Values estimated by a neural network for materials that may not exist (not first-principles results)

Calculations on SrCd in Fdd2 with ML-r2SCAN yield a Drude plasma frequency of 2.95 eV.

With ML-r2SCAN, we obtain for Cs2PoF6 in P-3m1 a static k value of 8.4.

Calculations on the CuZn(110)–tetragonal zirconia-structured ZrO2(001) interface with ML-r2SCAN+rVV10 (remark: this method failed a lab check) yield a W_sep of 0.77 J m⁻².

Calculations on Ge(110) covered by HfSiS(001), fit 4 with ML-r2SCAN+rVV10 (remark: this method failed a lab check) yield a W_sep of 0.47 J m⁻².

Calculations on H31C30N3Cl4O10 in C2/c with ML-HSE06 yield a predicted E_gap of 3.38 eV.

Calculations on monolayer BiOBr on Cu(110) with ML-r2SCAN+rVV10 yield a W_ad (unrelaxed) of 0.55 J m⁻².

Calculations on Na3Bi2 intermetallic in P-3m1 with ML-r2SCAN+rVV10 (remark: without LO-TO splitting) yield a highest optical phonon frequency at Γ of 168 cm⁻¹.

Calculations on amorphous Se59Si34Ge7 with ML-r2SCAN+D3 (remark: a learned potential made the glass) yield a predicted E_g excluding tail states of 2.13 eV.

Calculations on the (121) surface of Mn5Pt6Cu in Immm with ML-r2SCAN yield a γ_surf of 1.95 J m⁻².

Calculations on Pr2MoO6 in I41/acd with ML-r2SCAN (remark: 4f levels left out) yield a predicted E_gap of 2.91 eV.

With ML-r2SCAN, we obtain for the (310) surface of La10Sc3B24C4 in C2/c an electron work function of 2.81 eV.

Calculations on a (311)-oriented surface of Na2PbO3 (sodium lead oxide) in Cmc21 with ML-r2SCAN+rVV10 yield a γ_surf of 0.77 J m⁻².

With ML-HSE06, we obtain for Cr10H12MnN2O6 in C2/c a predicted E_gap of 2.53 eV.

Calculations on amorphous Co82Mg13Fe5 with ML-r2SCAN (remark: a learned potential made the glass) yield a per-atom formation energy of 0.08 eV per atom.

Calculations on Th3Sb3As in R3c with ML-r2SCAN+rVV10 yield a shear modulus of 46.7 GPa.

Calculations on amorphous SnO2-In2O3-MgO (molar ratio 54.5:21.2:24.2) with ML-r2SCAN+rVV10 (remark: a learned potential made the glass) yield an elastic modulus of 121 GPa.